# Values estimated by a neural network for known or invented materials

[ML-r²SCAN with HSE06 band edges] Sr2GeO4 in P21/c, C on O's site (remark: further charges may be stable): (0/−1) acceptor level above the valence band = 3.61 eV
[ML-r²SCAN with HSE06 band edges] ThCa2Te4 in Cmmm, no. 65, antisite Te on the Th sublattice (Te_Th) (remark: further charges may be stable): (0/−1) acceptor level above the valence band = 1.30 eV
[ML-r²SCAN with HSE06 band edges] SnCuEr3S7 in P63, no. 173, vanadium substitutional on Sn (remark: further charges may be stable; 4f levels left out): (0/−1) acceptor level above the valence band = 1.23 eV
[ML-r²SCAN with HSE06 band edges] HgSeO3F in P21/m, no. 11, F interstitial (F_i) (remark: further charges may be stable): (0/−1) acceptor level above the valence band = 1.66 eV
[ML-r²SCAN with HSE06 band edges] NiCr2O7 (nickel(II) dichromate) in P21, no. 4, antisite Cr on the Ni sublattice (Cr_Ni) (remark: further charges may be stable): (0/−1) acceptor level above the valence band = 3.02 eV
[ML-r²SCAN with HSE06 band edges] Cu2HgSiSe4 in Pmn21, N on Se's site (remark: further charges may be stable): (0/−1) acceptor level above the valence band = 0.11 eV
[ML-r²SCAN with HSE06 band edges] WMg3N4 in Pmn21, no. 31, antisite W on the Mg sublattice (W_Mg) (remark: further charges may be stable): (0/−1) acceptor level above the valence band = 3.99 eV
[ML-HSE06] SnSrS3 in Pnma, no. 62, Al substitutional on Sn (Al_Sn) (remark: further charges may be stable): (0/−1) acceptor level above the valence band = 0.33 eV